Machine-learning estimates, not calculations

surrogate HSE06 run on monoclinic HfO2, nearest-neighbor pair of a H_i interstitial and Si replacing an O atom finished: defect-pair binding energy for Si_O(0) + H_i(+1) → Si_O–H_i(+1) = 1.34 eV
estimated HSE06 run on alpha-Al2O3, Fe_Al-Ni_i pair finished: Fermi-level-dependent binding energy at the conduction band's bottom = 0.98 eV
ML-HSE06 run on 3C-SiC, Te_Si-W_Si pair (remark: shallow levels aren't counted) finished: +2/+1 level relative to the VBM = 1.96 eV
surrogate HSE06 run on monoclinic ZrO2 in P21/c, Lu atom occupying a Zr site next to an O_i interstitial finished: binding energy for all-neutral constituents = 0.97 eV